Machine-learning estimates, not calculations

Q: What does ML-DFT-HSE06 give for the Be_Hf–v_O pair in m-HfO₂ (remark: shallow levels aren't counted)?
A: The transition level above valence band (0/-1) is 4.64 eV.

Q: What does ML-estimated DFT-HSE06 give for Be on Si's site next to Ga on C's site in 4H-SiC [P63mc] (remark: shallow levels aren't counted)?
A: The transition level above valence band (+1/0) is 0.73 eV.

Task: estimate the estimated DFT-HSE06 result for the S_N–Niᵢ pair in hexagonal GaN (remark: shallow levels aren't counted).
Answer: transition level above valence band (+2/+1) 1.21 eV

Task: estimate the ML-predicted DFT-HSE06 result for the Li_Ga–S_O pair in InGaZnO₄ [No. 10] (chemically ordered alloy) (remark: shallow levels aren't counted).
Answer: transition level above valence band (0/-2) 2.12 eV

Task: estimate the ML-estimated DFT-HSE06 result for As on Zr's site next to Y on Zr's site in monoclinic ZrO2 [P21/c] (remark: shallow levels aren't counted).
Answer: transition level above valence band (+1/0) 0.53 eV

Q: What does ML-estimated DFT-HSE06 give for the La_W–Li_W pair in 2H-WSe₂ (remark: shallow levels aren't counted)?
A: The transition level above valence band (0/-1) is 0.69 eV.

Q: What does ML-predicted DFT-HSE06 give for the As_O–v_O pair in monoclinic Ga₂O₃ (remark: shallow levels aren't counted)?
A: The transition level above valence band (+3/+1) is 1.71 eV.

Q: What does ML-estimated DFT-HSE06 give for the Ag_Si–Ti_Hf pair in HfSiO₄ [No. 141] (remark: shallow levels aren't counted)?
A: The transition level above valence band (-1/-2) is 2.15 eV.

Q: What does ML-DFT-HSE06 give for the Mg_Ge–Fᵢ pair in alpha-quartz GeO₂ (remark: shallow levels aren't counted)?
A: The transition level above valence band (-1/-2) is 3.43 eV.

Q: What does estimated DFT-HSE06 give for the C_O–Li_Al pair in alpha-Al₂O₃ (remark: shallow levels aren't counted)?
A: The transition level above valence band (+3/+2) is 1.98 eV.

Task: estimate the ML-DFT-HSE06 result for the Te_Si–Coᵢ pair in diamond cubic Si (remark: shallow levels aren't counted).
Answer: transition level above valence band (+2/+1) 0.33 eV

Task: estimate the estimated DFT-HSE06 result for the Fe_Hf–Si_Zr pair in ordered Hf₀.₅Zr₀.₅O₂ [No. 7] (chemically ordered alloy) (remark: shallow levels aren't counted).
Answer: transition level above valence band (+2/+1) 0.67 eV

Task: estimate the ML-predicted DFT-HSE06 result for the As_N–Hf_Al pair in w-AlN (remark: shallow levels aren't counted).
Answer: transition level above valence band (0/-1) 5.12 eV

Task: estimate the ML-predicted DFT-HSE06 result for the I_N–Na_Si pair in β-Si₃N₄ (remark: shallow levels aren't counted).
Answer: transition level above valence band (0/-1) 2.37 eV

Q: What does ML-estimated DFT-HSE06 give for the S_O–Si_In pair in bixbyite In₂O₃ (remark: shallow levels aren't counted)?
A: The transition level above valence band (+5/+3) is 0.81 eV.

Task: estimate the ML-DFT-HSE06 result for the Si_O–Sn_Sc pair in cubic Sc₂O₃ [No. 206] (remark: shallow levels aren't counted).
Answer: transition level above valence band (+1/0) 3.24 eV

Task: estimate the ML-DFT-HSE06 result for the Be_Ge–v_Ge pair in α-Ge (remark: shallow levels aren't counted).
Answer: transition level above valence band (-2/-3) 0.63 eV

Q: What does ML-predicted DFT-HSE06 give for the v_B–Liᵢ pair in zinc blende BN (remark: shallow levels aren't counted)?
A: The transition level above valence band (+1/0) is 0.58 eV.

Task: estimate the ML-DFT-HSE06 result for the I_O–Zn_La pair in hexagonal La₂O₃ [No. 164] (remark: shallow levels aren't counted).
Answer: transition level above valence band (0/-2) 4.66 eV

Task: estimate the ML-DFT-HSE06 result for the N_As–W_Ga pair in ZB GaAs (remark: shallow levels aren't counted).
Answer: transition level above valence band (0/-1) 1.2 eV